Machine-learning estimates, not calculations

ML-estimated r2SCAN+rVV10 run on Bi(0001) on an Al-terminated 211 MAX-type Ti2AlN(0001) substrate (remark: this method has passed no lab check, and failed one on pairs that react) finished: work of separation = 0.73 J/m²
ML-estimated r2SCAN+rVV10 run on triclinic CaGe2O5(010)/tetragonal GeO2(110) interface finished: work of separation = 1.14 J/m²
ML-estimated r2SCAN+rVV10 run on trigonal HfTe2(0001)/rhombohedral RbTmO2(0001) interface (remark: this method failed a lab check: work of separation) finished: work of separation = 0.36 J/m²
ML-estimated r2SCAN+rVV10 run on cubic NbO(110)/cubic Cs(100) interface finished: work of separation = 0.72 J/m²
ML-estimated r2SCAN+rVV10 run on cubic Mo3Ge(111)/tetragonal CuAu(001) interface finished: work of separation = 4.02 J/m²
ML-estimated r2SCAN+rVV10 run on cubic CuCl(110)/hexagonal LiO(10-12) interface finished: work of separation = 0.39 J/m²
ML-estimated r2SCAN+rVV10 run on P63/mmc Ti3SiC2(0001) on I-42d CuInS2(101) (remark: this method failed a lab check: work of separation) finished: work of separation = 3.56 J/m²
ML-estimated r2SCAN+rVV10 run on cubic YZn(100)/cubic PdGa(100) interface finished: work of separation = 3.12 J/m²
ML-estimated r2SCAN+rVV10 run on hexagonal LaCu2(10-11)/cubic SmRh(110) interface finished: work of separation = 2.29 J/m²
ML-estimated r2SCAN+rVV10 run on P63mc CdSe(0001)B on R-3m B(10-11) finished: work of separation = 1.98 J/m²
ML-estimated r2SCAN+rVV10 run on tetragonal NiSi3P4(102)/cubic BeS(110) interface finished: work of separation = 0.25 J/m²
ML-estimated r2SCAN+rVV10 run on cubic Ta(111)/orthorhombic Sr2Ge(100) interface (remark: this method failed a lab check: work of separation) finished: work of separation = 1.71 J/m²
ML-estimated r2SCAN+rVV10 run on cubic Pd(111)/hexagonal Tc(10-11) interface finished: work of separation = 5.32 J/m²
ML-estimated r2SCAN+rVV10 run on orthorhombic InSbS3(001)/hexagonal BaAgP(0001) interface finished: work of separation = 0.8 J/m²
ML-estimated r2SCAN+rVV10 run on TaN(11-20) [P-62m]/tetragonal TiAl3(101) interface finished: work of separation = 3.27 J/m²
ML-estimated r2SCAN+rVV10 run on hexagonal Lu(0001)/trigonal AgScSe2(10-12) interface (remark: this method failed a lab check: work of separation) finished: work of separation = 2.28 J/m²
ML-estimated r2SCAN+rVV10 run on P213 CoSi(110) on R-3m RbHoSe2(10-14) (remark: this method failed a lab check: work of separation) finished: work of separation = 0.81 J/m²
ML-estimated r2SCAN+rVV10 run on C2/c ZrMo2O8(001) on P4/nmm TmOI(001) finished: work of separation = 0.2 J/m²
ML-estimated r2SCAN+rVV10 run on cubic Ni3Si(110)/orthorhombic PrScO3(001) interface (remark: this method failed a lab check: work of separation) finished: work of separation = 2.12 J/m²
ML-estimated r2SCAN+rVV10 run on cubic Ni(100)/tetragonal Y2BiO2(103) interface finished: work of separation = 2.16 J/m²
ML-estimated r2SCAN+rVV10 run on cubic BeTe(111)B/trigonal CaMg2Bi2(0001) interface finished: work of separation = 0.86 J/m²
ML-estimated r2SCAN+rVV10 run on orthorhombic Cu2HgSiSe4(010)/tetragonal SrTiN2(001) interface finished: work of separation = 0.63 J/m²
ML-estimated r2SCAN+rVV10 run on Fm-3m Pb(110) on C2/c Pd5B2(201) finished: work of separation = 2.25 J/m²
ML-estimated r2SCAN+rVV10 run on cubic Cu(111)/monoclinic MgGeO3(110) interface (remark: this method failed a lab check: work of separation) finished: work of separation = 0.82 J/m²
ML-estimated r2SCAN+rVV10 run on Im-3m Fe(111) on Fd-3m LaMg2(111) finished: work of separation = 2.85 J/m²
ML-estimated r2SCAN+rVV10 run on Pm-3m ThRh3(110) on P4/mmm MnPd(001) finished: work of separation = 4.61 J/m²
ML-estimated r2SCAN+rVV10 run on tetragonal La2BiO2(103)/cubic ZnSe(110) interface (remark: this method failed a lab check: work of separation) finished: work of separation = 0.65 J/m²
ML-estimated r2SCAN+rVV10 run on rhombohedral Bi(01-15)/cubic TiTc(100) interface finished: work of separation = 2.48 J/m²
ML-estimated r2SCAN+rVV10 run on I4/mcm Mo5Ge3(110) on Pnma BaSi2O5(100) (remark: this method failed a lab check: work of separation) finished: work of separation = 0.39 J/m²
ML-estimated r2SCAN+rVV10 run on orthorhombic CsO(011)/tetragonal ScPO4(110) interface finished: work of separation = 0.43 J/m²
ML-estimated r2SCAN+rVV10 run on cubic CdSe(110)/cubic Si(110) interface finished: work of separation = 1.32 J/m²
ML-estimated r2SCAN+rVV10 run on Ru(0001) on a wolframite-type MgWO4(−111) substrate (remark: this method failed a lab check: a work of adhesion's change between two substrates) finished: work of separation = 1.28 J/m²